Surrogate-model predictions

rhombohedral Ni₃C(10-14)/monoclinic HfO₂(11-1) interface
functional: ML-estimated r2SCAN+rVV10
remark: this method failed a lab check: work of separation
work of interfacial separation: 1.76 J/m2

Rh(111) on an InTaO₄(−111) substrate
functional: ML-estimated r2SCAN+rVV10
remark: this method failed a lab check: a work of adhesion's change between two substrates
work of separation (WoS): 1.47 J/m2

Sr(111) on TaN(110) (rock salt structure)
functional: ML-estimated r2SCAN+rVV10
remark: this method has passed no lab check, and failed one on pairs that react
work of separation (WoS): 2.54 J/m2

tetragonal ZrS(001)/orthorhombic TiGe₂(001) interface
functional: ML-estimated r2SCAN+rVV10
work of interfacial separation: 1.29 J/m2

cubic Pd₃Sn(111)/orthorhombic TaNi₃(001) interface
functional: ML-estimated r2SCAN+rVV10
work of interfacial separation: 3.61 J/m2

tetragonal Sn(110)/cubic Yb(110) interface
functional: ML-estimated r2SCAN+rVV10
work of interfacial separation: 2.3 J/m2

face-centered cubic Pb(111)/cubic Pd₁₆S₇(110) interface
functional: ML-estimated r2SCAN+rVV10
work of interfacial separation: 2.24 J/m2

orthorhombic MoP₂(010)/tetragonal Zr₅Te₄(110) interface
functional: ML-estimated r2SCAN+rVV10
work of interfacial separation: 1.19 J/m2

Pmmn Cu3Al(100) on R-3 ZnTiO3(0001)
functional: ML-estimated r2SCAN+rVV10
remark: this method failed a lab check: work of separation
work of interfacial separation: 1.26 J/m2

perovskite Ti₃AlN(100)/orthorhombic Al₄CO₄(010) interface
functional: ML-estimated r2SCAN+rVV10
remark: this method failed a lab check: work of separation
work of interfacial separation: 1.13 J/m2

B1 MgO(100)/orthorhombic SrSnO₃(010) interface
functional: ML-estimated r2SCAN+rVV10
work of interfacial separation: 2.17 J/m2

orthorhombic V₃B₄(001)/trigonal Te(10-10) interface
functional: ML-estimated r2SCAN+rVV10
remark: this method failed a lab check: work of separation
work of interfacial separation: 3.02 J/m2